Estimates, from a fitted model

Columns: ML-estimated band gap [eV]; ML-estimated static dielectric constant
La2VZnO6 1.1 26
KCu2N3O7 2.4 5.8
CsZr0.6W1.4O6 3.5 25
LiNb0.23Ta0.77O3 4.1 43
Cd0.95Mg0.05Se 1.9 10
Ca1 Li1 S3 Tb1 3.5 13
Zr0.36Ti0.64S3 1.3 13
As1 O3 Rb1 [P21/c] 4.9 6.6
Sb0.6Cl0.4OF 3.4 9
CaPr0.6Dy1.4S4 2.5 17
Bi1.81Sb0.19Te3 0.17 140
As1 Br1 O4 Ru1 Y1 [P4/mmm] 1.6 10
C0.85Se0.15 2.5 4.5
Li2Ho9Cr3Fe3O28 1.8 19
CuGaS1.15Se0.85 2.1 10
C4 Cu1 Ni1 P4 1.8 6.6